LaAlO3–AgTaO3 heterointerface, strained to LSAT (001) | an ML model of a dielectric-dependent hybrid with spin–orbit coupling (remark: this method failed a lab check) | electron barrier from the first layer into the second: -1.66 eV
La0.5Y0.5Al0.75Sc0.25O3–K0.5Na0.5Nb0.5Sb0.5O3 heterointerface, strained to K0.5Ag0.5NbO3 (001) | an ML model of a dielectric-dependent hybrid with spin–orbit coupling (remark: this method failed a lab check) | electron barrier from the first layer into the second: -2.29 eV
LaGaO3/BaZr0.25Ti0.75O3 on NaTaO3(001) | an ML model of a dielectric-dependent hybrid with spin–orbit coupling (remark: this method failed a lab check) | electron barrier from the first layer into the second: -2.28 eV
β-AlxIn1−xGaO3 (x = 0.75)–β-Al1.5In0.25Ga0.25O3 heterointerface, strained to β-Ga2O3 (001) | an ML model of a dielectric-dependent hybrid with spin–orbit coupling (remark: this method failed a lab check) | electron barrier from the first layer into the second: 0.43 eV
β-Al1.25In0.25Ga0.5O3–β-AlxIn1−xGaO3 (x = 0.75) heterointerface, strained to β-Al0.25In0.25Ga1.5O3 (−201) | an ML model of a dielectric-dependent hybrid with spin–orbit coupling (remark: this method failed a lab check) | electron barrier from the first layer into the second: -0.23 eV
β-Al1.25In0.25Ga0.5O3–β-AlInxGa1−xO3 (x = 0.5) heterointerface, strained to β-Al0.25In0.25Ga1.5O3 (010) | an ML model of a dielectric-dependent hybrid with spin–orbit coupling (remark: this method failed a lab check) | electron barrier from the first layer into the second: -0.67 eV
LaScO3–YGaO3 heterointerface, strained to PbZr0.5Hf0.5O3 (001) | an ML model of a dielectric-dependent hybrid with spin–orbit coupling (remark: this method failed a lab check) | electron barrier from the first layer into the second: -0.90 eV
β-Al0.25In0.25Ga1.5O3–β-AlInxGa1−xO3 (x = 0.25) heterointerface, strained to β-Al1.25In0.5Ga0.25O3 (010) | an ML model of a dielectric-dependent hybrid with spin–orbit coupling (remark: this method failed a lab check) | electron barrier from the first layer into the second: 0.62 eV
BaxPb1−xSnO3 (x = 0.5)–SrHfO3 heterointerface, strained to Ca0.5Pb0.5HfO3 (001) | an ML model of a dielectric-dependent hybrid with spin–orbit coupling (remark: this method failed a lab check) | electron barrier from the first layer into the second: 2.80 eV
PbHfO3/CaTiO3 on Sr0.5Pb0.5HfO3(001) | an ML model of a dielectric-dependent hybrid with spin–orbit coupling (remark: this method failed a lab check) | electron barrier from the first layer into the second: -0.59 eV
PbTiO3–PbGeO3 heterointerface, strained to YGa0.25Lu0.75O3 (001) | an ML model of a dielectric-dependent hybrid with spin–orbit coupling (remark: this method failed a lab check) | electron barrier from the first layer into the second: -1.69 eV
β-(AlxIn1−x)2O3 (x = 0.75)–β-AlxIn1−xGaO3 (x = 0.5) heterointerface, strained to β-Al0.5Ga1.5O3 (−201) | an ML model of a dielectric-dependent hybrid with spin–orbit coupling (remark: this method failed a lab check) | electron barrier from the first layer into the second: -0.90 eV
CaSnO3–KTaxNb1−xO3 (x = 0.75) heterointerface, strained to GdScO3 (001) | an ML model of a dielectric-dependent hybrid with spin–orbit coupling (remark: this method failed a lab check) | electron barrier from the first layer into the second: -0.82 eV
PbZrxTi1−xO3 (x = 0.25)–YInO3 heterointerface, strained to PbZr0.25Sn0.75O3 (001) | an ML model of a dielectric-dependent hybrid with spin–orbit coupling (remark: this method failed a lab check) | electron barrier from the first layer into the second: 1.34 eV
AgTaO3/Ba0.5Sr0.5Sn0.75Ge0.25O3 on SrTiO3(001) | an ML model of a dielectric-dependent hybrid with spin–orbit coupling (remark: this method failed a lab check) | electron barrier from the first layer into the second: -0.68 eV
KTaO3–BaxSr1−xTiO3 (x = 0.5) heterointerface, strained to LaGaO3 (001) | an ML model of a dielectric-dependent hybrid with spin–orbit coupling (remark: this method failed a lab check) | electron barrier from the first layer into the second: -0.04 eV
Ba0.5Sr0.5Hf0.75Ti0.25O3–KNbO3 heterointerface, strained to BiInO3 (001) | an ML model of a dielectric-dependent hybrid with spin–orbit coupling (remark: this method failed a lab check) | electron barrier from the first layer into the second: -1.46 eV
β-Al1.5Ga0.5O3/β-In0.25Ga1.75O3 on β-Ga2O3(−201) | an ML model of a dielectric-dependent hybrid with spin–orbit coupling (remark: this method failed a lab check) | electron barrier from the first layer into the second: -1.26 eV
KNbO3–PbSnO3 heterointerface, strained to Sr0.5Pb0.5Hf0.5Sn0.5O3 (001) | an ML model of a dielectric-dependent hybrid with spin–orbit coupling (remark: this method failed a lab check) | electron barrier from the first layer into the second: 0.53 eV
YScO3–BiAlxSc1−xO3 (x = 0.25) heterointerface, strained to LaGaO3 (001) | an ML model of a dielectric-dependent hybrid with spin–orbit coupling (remark: this method failed a lab check) | electron barrier from the first layer into the second: -2.42 eV
K0.5Na0.5Ta0.75Nb0.25O3–PbTiO3 heterointerface, strained to Sr0.5Pb0.5TiO3 (001) | an ML model of a dielectric-dependent hybrid with spin–orbit coupling (remark: this method failed a lab check) | electron barrier from the first layer into the second: -0.02 eV
β-AlIn0.5Ga0.5O3/β-Al0.5Ga1.5O3 on β-Al0.75Ga1.25O3(001) | an ML model of a dielectric-dependent hybrid with spin–orbit coupling (remark: this method failed a lab check) | electron barrier from the first layer into the second: 0.35 eV
BaxPb1−xSnO3 (x = 0.5)–BiScxIn1−xO3 (x = 0.25) heterointerface, strained to PrScO3 (001) | an ML model of a dielectric-dependent hybrid with spin–orbit coupling (remark: this method failed a lab check) | electron barrier from the first layer into the second: 1.25 eV
β-(InxGa1−x)2O3 (x = 0.25)–β-Ga2O3 heterointerface, strained to β-Ga2O3 (−201) | an ML model of a dielectric-dependent hybrid with spin–orbit coupling (remark: this method failed a lab check) | electron barrier from the first layer into the second: 0.17 eV
PbTiO3–BaxPb1−xSnO3 (x = 0.5) heterointerface, strained to BiSc0.25In0.75O3 (001) | an ML model of a dielectric-dependent hybrid with spin–orbit coupling (remark: this method failed a lab check) | electron barrier from the first layer into the second: -0.33 eV
PbSnO3/CaHf0.5Sn0.5O3 on KTa0.75Sb0.25O3(001) | an ML model of a dielectric-dependent hybrid with spin–orbit coupling (remark: this method failed a lab check) | electron barrier from the first layer into the second: 2.49 eV
YxBi1−xScO3 (x = 0.5)–KxNa1−xSbO3 (x = 0.5) heterointerface, strained to PbTiO3 (001) | an ML model of a dielectric-dependent hybrid with spin–orbit coupling (remark: this method failed a lab check) | electron barrier from the first layer into the second: -3.33 eV
BiAlxSc1−xO3 (x = 0.75)–BiYO3 heterointerface, strained to BaSnO3 (001) | an ML model of a dielectric-dependent hybrid with spin–orbit coupling (remark: this method failed a lab check) | electron barrier from the first layer into the second: 1.20 eV
LaGaxSc1−xO3 (x = 0.75)–PbZrO3 heterointerface, strained to AgTaO3 (001) | an ML model of a dielectric-dependent hybrid with spin–orbit coupling (remark: this method failed a lab check) | electron barrier from the first layer into the second: -2.23 eV
LaGaO3–PbTiO3 heterointerface, strained to Ca0.5Pb0.5Zr0.5Sn0.5O3 (001) | an ML model of a dielectric-dependent hybrid with spin–orbit coupling (remark: this method failed a lab check) | electron barrier from the first layer into the second: -1.96 eV
β-(InxGa1−x)2O3 (x = 0.25)–β-(AlxGa1−x)2O3 (x = 0.25) heterointerface, strained to β-Al1.5Ga0.5O3 (−201) | an ML model of a dielectric-dependent hybrid with spin–orbit coupling (remark: this method failed a lab check) | electron barrier from the first layer into the second: 0.72 eV
BiAl0.5Lu0.5O3/KTa0.25Nb0.75O3 on NdScO3(001) | an ML model of a dielectric-dependent hybrid with spin–orbit coupling (remark: this method failed a lab check) | electron barrier from the first layer into the second: -0.83 eV